Ca3Mg2Mn4Pd15Au4 [P3m1] by ML-r2SCAN → E_form -0.54 eV atom⁻¹
P-6m2 WC(10-10) on P63/mmc BN(0001) by ML-r²SCAN+rVV10 with HSE06 band edges (remark: this method failed a lab check) → n-type SBH 3.98 eV
CuHgSiPS2 [C222_1], (010) slab by ML-r2SCAN → ionization potential 5.32 eV
Sr2AlGeAs [P2_1/m] by ML-r²SCAN and r²SCAN+rVV10 → static dielectric constant κ 20.2
Li2PdO2 [Immm] by ML-r2SCAN → estimated VBM–CBM gap 1.65 eV
Y3Pd2Ga7 [P-3m1], (0001) surface by ML-r2SCAN → E_vac − EF 3.77 eV
LaTi3Se [Cmcm] by ML-r2SCAN → E_form -0.62 eV atom⁻¹
Li3P7 [P212121], C on P's site by ML-r²SCAN with HSE06 band edges (remark: further charges may be stable) → (0/-1) defect level above the top of the valence band 0.60 eV
Hf8In3Ni4Pd28Pt21 [P-3m1] by ML-r2SCAN → G 74 GPa
Co2MgSiTe4 [Pmn2_1], migration of the Co vacancy, ion charge: 1, path: the easiest by ML-HSE06 on a learned potential's paths → Em 1.29 eV
MgNb2N3 [P-31m], (11-21) slab by an ML model of the study of adsorption in HSE06 (starting from r²SCAN's structures) → hydrogen adsorption energy calculated with the HSE06 hybrid functional -0.63 eV
amorphous (In2O3)0.325(SnO2)0.53(SiO2)0.146 by ML-r2SCAN (remark: a learned potential made the glass) → dielectric constant κ (static) 14.3
MgGeO3 [R-3], (10-14) slab, from the bulk band edges by ML-HSE06 → ionization potential 9.15 eV
ZnNiOS [P6_3mc], (11-20) slab by ML-r2SCAN → E_surf 0.74 J m-2
CaMg5Zn6 [Immm] by ML-r2SCAN → estimated VBM–CBM gap 0.00 eV
cubic BaS(100)/rhombohedral AlF3(01-12) by ML-r²SCAN+rVV10 (remark: this method failed a lab check) → W_sep 0.40 J m-2